Neural-network predictions for real and hypothetical materials (not simulated directly)

At the ML-r²SCAN with HSE06's shift level, amorphous Ta41W34Ti16Ba9 oxide (remark: a learned potential made the glass; this method failed a lab check) shows an estimated Tauc gap of 4.19 eV.
According to ML-r²SCAN with HSE06's shift, a-Ge-Te-Sb-Se (32 at.% Te, 11 at.% Sb and 11 at.% Se, balance Ge) (remark: a learned potential made the glass; this method failed a lab check) has an estimated Tauc gap of 0.40 eV.
At the ML-r²SCAN with HSE06's shift level, amorphous Mo61Zr39 oxide (remark: a learned potential made the glass; this method failed a lab check) shows an estimated Tauc gap of 4.04 eV.
According to ML-r²SCAN with HSE06's shift, amorphous gallium germanium tungsten oxide (Ga0.59Ge0.22W0.19O1.895) (remark: a learned potential made the glass; this method failed a lab check) has an estimated Tauc gap of 4.31 eV.
According to ML-r²SCAN with HSE06's shift, amorphous aluminum potassium magnesium oxide (Al0.36K0.32Mg0.32O1.02) (remark: a learned potential made the glass; this method failed a lab check) has an estimated Tauc gap of 4.39 eV.
At the ML-r²SCAN with HSE06's shift level, amorphous germanium potassium tantalum oxide (Ge0.53K0.38Ta0.09O1.475) (remark: a learned potential made the glass; this method failed a lab check) shows an estimated Tauc gap of 4.57 eV.
At the ML-r²SCAN with HSE06's shift level, amorphous La73Hf24Y3 oxide (remark: a learned potential made the glass; this method failed a lab check) shows an estimated Tauc gap of 5.14 eV.
At the ML-r²SCAN with HSE06's shift level, amorphous zirconium bismuth oxide (Zr0.67Bi0.33O1.835) (remark: a learned potential made the glass; this method failed a lab check) shows an estimated Tauc gap of 3.86 eV.
At the ML-r²SCAN with HSE06's shift level, a-SiMgBHfON (24.5 at.% Si, 8.9 at.% Mg, 6.8 at.% B, 2.1 at.% Hf, 28.9 at.% O and 28.9 at.% N) (remark: a learned potential made the glass; this method failed a lab check) shows an estimated Tauc gap of 4.64 eV.
At the ML-r²SCAN with HSE06's shift level, amorphous Sb44P13Ge4Se39 (remark: a learned potential made the glass; this method failed a lab check) shows an estimated Tauc gap of 0.68 eV.
At the ML-r²SCAN with HSE06's shift level, amorphous Al72Zr28 oxynitride with 41% N (remark: a learned potential made the glass; this method failed a lab check) shows an estimated Tauc gap of 3.83 eV.
At the ML-r²SCAN with HSE06's shift level, amorphous tungsten germanium barium oxide (W0.41Ge0.31Ba0.28O2.13) (remark: a learned potential made the glass; this method failed a lab check) shows an estimated Tauc gap of 4.54 eV.
According to ML-r²SCAN with HSE06's shift, a-SiLaON (24.5 at.% Si, 16.3 at.% La, 30.8 at.% O and 28.4 at.% N) (remark: a learned potential made the glass; this method failed a lab check) has an estimated Tauc gap of 4.17 eV.
According to ML-r²SCAN with HSE06's shift, amorphous silicon germanium boron oxide (Si0.71Ge0.21B0.08O1.96) (remark: a learned potential made the glass; this method failed a lab check) has an estimated Tauc gap of 6.24 eV.
According to ML-r²SCAN with HSE06's shift, a-AlYON (21.1 at.% Al, 20.2 at.% Y, 52.3 at.% O and 6.5 at.% N) (remark: a learned potential made the glass; this method failed a lab check) has an estimated Tauc gap of 4.61 eV.
According to ML-r²SCAN with HSE06's shift, amorphous silicon boron aluminum lanthanum oxide (Si0.72B0.12Al0.1La0.06O1.86) (remark: a learned potential made the glass; this method failed a lab check) has an estimated Tauc gap of 6.85 eV.
At the ML-r²SCAN with HSE06's shift level, amorphous tellurium barium oxide (Te0.6Ba0.4O1.6) (remark: a learned potential made the glass; this method failed a lab check) shows an estimated Tauc gap of 3.81 eV.
At the ML-r²SCAN with HSE06's shift level, amorphous zirconium aluminum niobium oxide (Zr0.58Al0.27Nb0.15O1.94) (remark: a learned potential made the glass; this method failed a lab check) shows an estimated Tauc gap of 4.53 eV.
At the ML-r²SCAN with HSE06's shift level, a-HfBaZrON (18.5 at.% Hf, 11.9 at.% Ba, 10.7 at.% Zr, 36.6 at.% O and 22.4 at.% N) (remark: a learned potential made the glass; this method failed a lab check) shows an estimated Tauc gap of 3.32 eV.
At the ML-r²SCAN with HSE06's shift level, amorphous zirconium tantalum aluminum oxide (Zr0.49Ta0.41Al0.1O2.155) (remark: a learned potential made the glass; this method failed a lab check) shows an estimated Tauc gap of 4.86 eV.
According to ML-r²SCAN with HSE06's shift, a-Ir-Te-Se (41 at.% Te and 10 at.% Se, balance Ir) (remark: a learned potential made the glass; this method failed a lab check) has an estimated Tauc gap of 1.98 eV.
At the ML-r²SCAN with HSE06's shift level, a-Y-Si-Se (36 at.% Si and 25 at.% Se, balance Y) (remark: a learned potential made the glass; this method failed a lab check) shows an estimated Tauc gap of 2.27 eV.
According to ML-r²SCAN with HSE06's shift, amorphous Si49C39Zr12 oxynitride with 25% N (remark: a learned potential made the glass; this method failed a lab check) has an estimated Tauc gap of 4.22 eV.
At the ML-r²SCAN with HSE06's shift level, amorphous silicon tantalum oxide (Si0.74Ta0.26O2.13) (remark: a learned potential made the glass; this method failed a lab check) shows an estimated Tauc gap of 5.42 eV.